Estimated by a model fitted to DFT

## NaCl-type ThSe(100)/orthorhombic Cu$_2$SnTe$_3$(010) interface
estimated r2SCAN+rVV10 results
work of separation W$_{sep}$: 1 J/m2

## chalcopyrite MgGeAs$_2$(001)/cubic InAs(100) interface
estimated r2SCAN+rVV10 results
work of separation W$_{sep}$: 2.8 J/m2

## Im-3m Cs(111) on P63/mmc Ti2AlN(0001)
estimated r2SCAN+rVV10 results
work of separation W$_{sep}$: 0.7 J/m2

## cubic Ba$_2$MgWO$_6$(100)/rock-salt MgO(100) interface
estimated r2SCAN+rVV10 results
work of separation W$_{sep}$: 2.25 J/m2